| Compound | Theory | Remark | Hole barrier from the film into the substrate [eV] |
|---|---|---|---|
| SiO2(101) (P41212)/Sr3GaN3(10-11) | ML-r²SCAN+rVV10 with HSE06 band edges | - | -3.86 |
| ZnCO3(10-14)/Dy2O3(110) | ML-r²SCAN+rVV10 with HSE06 band edges | 4f levels left out | -0.61 |
| BaCu2O2(001)/Ag2GeS3(100) | ML-r²SCAN+rVV10 with HSE06 band edges | - | 0.53 |
| BiGaO3(100)/ZrSiO4(100) | ML-r²SCAN+rVV10 with HSE06 band edges | - | 1.16 |